| formula | symmetry | system | functional | result |
|---|---|---|---|---|
| Ca₃Fe₃Ir₄Rh₂Au | P-4m2, #115 | - | ML-r2SCAN | imaginary part of the dielectric constant due to interband transitions at 1 eV 41.4 |
| Sc₂NiB₆ | Pbam, #55 | - | ML-r2SCAN | figure of merit ρ_0λ 21.3 ×10⁻¹⁶ Ω m² |
| KScSiGeS6 | Cm | at 300 K | ML-r²SCAN+rVV10 | lattice thermal conductivity at a grain size of 100 nm 0.79 W/m·K |
| Sr3CaS4 | P4/mmm | - | ML-r²SCAN+rVV10 | slope of E_g versus pressure -39 meV/GPa |
| C16H26FeSe2Si2 | P-1 | - | ML-r²SCAN+rVV10 shifted to the HSE06 gap | refractive index at 589 nm 1.77 |
| Ca₂CuIn₅ | Cmcm, #63 | - | ML-r2SCAN | imaginary part of the dielectric constant due to interband transitions at 3 eV 12.9 |
| Mg₂Nb₃AlIr₆ | I4/mmm, #139 | - | ML-r2SCAN | longitudinal wave speed c_L 5.06 km/s |
| MgCaFe₄O₈ | P-31m, #162 | at 300 K | ML-r²SCAN+U | median speed of heat-carrying phonons 3.38 km/s |
| SrPtO₃ | C2/m, #12 | - | ML-r2SCAN | Young's modulus E 120 GPa |
| NpF₅ | I4/m, #87 | - | ML-r²SCAN+rVV10 shifted to the HSE06 gap | predicted onset–gap separation (E_onset − E_gap) 0.595 eV |
| K₂ZnSe₂ | Ibam, #72 | - | ML-r²SCAN+rVV10 | m_h* (∥ c) 1.89 m_e |
| Cr₃GaMg₁₂ | P4/mmm, #123 | - | ML-r2SCAN | longitudinal wave speed c_L 5.89 km/s |